The numbers that follow are not calculations or measurements: all are machine-learned estimates of what the specified method would give. Some random noise has been added.

Applied to the In(101)/MoN(0001) junction incorporating Cl at a dose of 1.1e15 cm^-2 (remark: not checked against measurements), surrogate DFT-r2SCAN gives the relaxed film-substrate work of separation as 0.4 J/m2.
For reference, the surrogate DFT-HSE06 pair binding energy (> 0 is attractive) for neutral defects for a vacancy of Ca next to Bi on Ca's site in CaF2 (Fm-3m) is 5.9 eV.
The predicted relaxed film-substrate work of separation for the Au(111)-on-Sc2O3(110) interface carrying 1.3e15 Cl atoms per square centimetre (remark: this method failed a lab check: a work of adhesion's change between two substrates), using surrogate r²SCAN+rVV10, is 1.0 J/m2.
For a Se_Sb-Ru_Ga pair in gallium antimonide (GaSb), the binding energy of the complex (positive means attraction) for neutral defects at the surrogate DFT-HSE06 level of theory is about 0.5 eV.
For reference, the surrogate r²SCAN+rVV10 work of separation for a layer of Cu(001) on a substrate of baddeleyite-type ZrO2(-111) with O at a coverage of 0.36 ML sandwiched between them (remark: this method failed a lab check: a work of adhesion's change between two substrates) is about 1.1 J/m2.
For the Zr_Si-In_Si complex in zinc-blende SiGe (ordered alloy), we find the surrogate DFT-HSE06 binding energy (neutral pair from neutral constituents, energy cost of separating the pair) to be 0.3 eV.
For the relaxed separation work (lower of the values for leaving the impurity on the film or on the substrate) of AgMg(110)/LaScO3(100) with Cl at 0.58 monolayer coverage between film and substrate (remark: not checked against measurements), surrogate DFT-r2SCAN yields about 0.8 J/m2.
Our surrogate DFT-r2SCAN estimate of the segregation energy (negative when the best interface site is more stable than a site inside the semiconductor) for Ga on a host lattice site at the interface between V2B3 (relaxed from COD 1510956) and Si(001) (remark: an idealized interface) is -0.88 eV.
In this work, the binding energy of the complex (neutral defects, energy cost of separating the pair) for a molybdenum-on-titanium substitution neighboring an oxygen monovacancy in rutile (TiO2) at the surrogate DFT-HSE06 level is 1.06 eV.
Result for the Hf interstitial next to a substitutional Mg dopant in Ge, surrogate DFT-HSE06 level, binding energy (neutral defects, > 0 is attractive): 1.7 eV.
Result for As at a site normally held by Mo paired with an adsorbed Ta atom at nearest-neighbour distance in 1L MoTe2 (remark: all defects neutral), surrogate DFT-HSE06 level, pairwise binding energy: 3.2 eV.
Going by surrogate DFT-r2SCAN, the relaxed film-substrate work of separation for the Bi(0001)/YB6(111) stack with 8.7e14 atoms/cm² of N between the layers (remark: not checked against measurements) should be 0.2 J/m2.
The surrogate DFT-r2SCAN result for the bulk-to-interface transfer energy (dopant energy at the best interface site minus that in the semiconductor) of the NbS/Si(001) heterointerface hosting an interstitial O atom (remark: an idealized interface) is -0.8 eV.
Our surrogate DFT-HSE06 estimate of the neutral-state binding energy for Zr at a site normally held by Te directly beside a vacancy on the Te sublattice in 1L MoTe2 is about 0.3 eV.
With surrogate DFT-r2SCAN, the interface segregation energy (lowest-energy interface site minus semiconductor bulk site) for substitutional In located at the Ge(111)/Mo3Si boundary (remark: an idealized interface) is -1.0 eV.
Estimated stepwise interstitial binding energy for the vacancy-centred Ga4V cluster in Si after capturing Sc at an interstitial site (remark: all defects neutral) (surrogate DFT-HSE06): 1.95 eV.
Within the surrogate DFT-HSE06 approximation, the incremental interstitial binding energy for Co at an interstitial site attached to a single Zn3V defect in diamond-cubic germanium (Fd-3m, #227) (remark: all defects neutral) takes the value 2.0 eV.
